Surrogate-model predictions

Task: estimate the ML-estimated r2SCAN+rVV10 result for a Ni3Sn4(20-1)/AlInP2(100) [zincblende (110)] junction (remark: this method failed a lab check: work of separation).
Answer: work of separation 1.42 J/m²

Task: estimate the ML-estimated r2SCAN+rVV10 result for a Ti3B4(001)/Zr2InN(10-10) junction.
Answer: work of separation 2.28 J/m²

Q: What does ML-estimated r2SCAN+rVV10 give for Fm-3m Pt(110) on Fm-3m TbAs(100)?
A: The work of separation is 3.32 J/m².

Task: estimate the ML-estimated r2SCAN+rVV10 result for a Ta2B(001)/Ru(0001) junction.
Answer: work of separation 5.5 J/m²

Q: What does ML-estimated r2SCAN+rVV10 give for a Pd(001) coating on Ti-terminated tetragonal perovskite-type PbTiO3(100) (remark: this method failed a lab check: a work of adhesion's change between two substrates)?
A: The work of separation is 1.4 J/m².

Q: What does ML-estimated r2SCAN+rVV10 give for a CuAlTe2(001)/PbZrO3(001) junction?
A: The work of separation is 0.49 J/m².

Q: What does ML-estimated r2SCAN+rVV10 give for a Be(0001) coating on rock salt-type NbC(001) (remark: this method has passed no lab check, and failed one on pairs that react)?
A: The work of separation is 2.14 J/m².

Task: estimate the ML-estimated r2SCAN+rVV10 result for an YPt3(111)/PtSe2(0001) junction.
Answer: work of separation 1.43 J/m²

Task: estimate the ML-estimated r2SCAN+rVV10 result for a La(001) coating on tugarinovite-type MoO2(010) (remark: this method has passed no lab check, and failed one on pairs that react).
Answer: work of separation 2.97 J/m²

Task: estimate the ML-estimated r2SCAN+rVV10 result for a TbMg(111)/cubic PbTiO3(100) junction (remark: this method failed a lab check: work of separation).
Answer: work of separation 2.95 J/m²

Task: estimate the ML-estimated r2SCAN+rVV10 result for an Y2C(0001)/rhombohedral LaAlO3(10-11) junction (remark: this method failed a lab check: work of separation).
Answer: work of separation 1.49 J/m²

Task: estimate the ML-estimated r2SCAN+rVV10 result for a CaAg(010)/Pt2Si(101) junction.
Answer: work of separation 2.31 J/m²